Estimates for ideal, clean interfaces

When cubic NdTe (100)/cubic MgPd (110) is calculated with ML-predicted r2SCAN+rVV10, the work of separation is 1.32 J/m².
We ran ML-predicted r2SCAN+rVV10 on cubic Nb3Te (100)/cubic AuZn (110) and found that its work of separation is 2.74 J/m².
We ran ML-predicted r2SCAN+rVV10 on cubic YRh2 (110)/cubic PdSb2 (110) and found that its work of separation is 3.12 J/m².
When tetragonal FeNi (001)/tetragonal CaZnF4 (001) is calculated with ML-predicted r2SCAN+rVV10 (remark: this method failed a lab check: work of separation), the work of separation is 1.1 J/m².
When hexagonal WC (10-11)/hexagonal CdSe (0001)A is calculated with ML-predicted r2SCAN+rVV10 (remark: this method failed a lab check: work of separation), the work of separation is 2.12 J/m².
When rhombohedral PtCoO2 (11-20)/hexagonal Be (0001) is calculated with ML-predicted r2SCAN+rVV10, the work of separation is 3.08 J/m².
We ran ML-predicted r2SCAN+rVV10 on cubic LaTe (100)/monoclinic TaSb2 (20-1) and found that its work of separation is 1.42 J/m².
We ran ML-predicted r2SCAN+rVV10 on Ibam Ba2ZnAs2(010) on C2/m HgCdO2(11-1) and found that its work of separation is 0.98 J/m².
When Im-3m Fe(110) on P-42m AgIn5Se8(001) is calculated with ML-predicted r2SCAN+rVV10 (remark: this method failed a lab check: work of separation), the work of separation is 1.76 J/m².
We ran ML-predicted r2SCAN+rVV10 on tetragonal Hf5Te4 (110)/cubic Ag (111) and found that its work of separation is 1.29 J/m².
When cubic Fe4N (111)/tetragonal MnIr (110) is calculated with ML-predicted r2SCAN+rVV10, the work of separation is 4.56 J/m².
We ran ML-predicted r2SCAN+rVV10 on PbF2 (110) (fluorite type) covered by Ru (0001) (remark: this method failed a lab check: a work of adhesion's change between two substrates) and found that its work of separation is 0.93 J/m².